# Approximate values from a learned model for known or invented materials (not first-principles results)

With ML-DFT-r2SCAN, we obtain for Y6As5 [C2/m] an incompressibility of 72 GPa.
Calculations on the (114) face of Ag1 Hf1 Sn2 [No. 119] with ML-RPBE yield a N adsorption energy (RPBE) of -1.01 eV.